crystal, symmetry, method, electron mass (in the ab plane) [m_e]
HfCo(CN)6, P63/mmc, ML-r2SCAN, 3.0
tetragonal Sr2H2BrCl, P4mm, ML-r2SCAN, 0.49
rhombohedral lanthanum gold oxide (La3AuO6), R-3, ML-r2SCAN, 4.1
trigonal W3MoTe6S2, P3m1, ML-r2SCAN+rVV10, 0.34
tetragonal LuCr4In3Ru4O24, P4nc, ML-r2SCAN+U, 3.7
hexagonal rubidium manganese iodide (RbMnI3), P63/mmc, ML-r2SCAN+U+rVV10, 1.33
tetragonal lithium cobalt nickel oxide (Li2CoNiO4), P4/mmm, ML-r2SCAN+U, 1.53
hexagonal Fr3PO4, P63, ML-r2SCAN, 0.43
Cs2PtBr5Cl, I4mm, ML-r2SCAN+rVV10, 0.58
trigonal sodium lithium rhodium hydride (Na2LiRhH6), P-3m1, ML-r2SCAN, 0.65
TmCo3(BO3)4, R32, ML-r2SCAN, 4.6
CaMgAsCl, R-3m, ML-r2SCAN+rVV10, 0.35
trigonal actinium aluminum molybdenum sulfide (AcAlMoS6), P312, ML-r2SCAN, 1.13
rhombohedral iron molybdenum oxide (Fe2MoO6), R3m, ML-r2SCAN, 5.7
InSbO3, R3m, ML-r2SCAN, 0.47
hexagonal TiMoO3S, P-6m2, ML-r2SCAN+rVV10, 1.21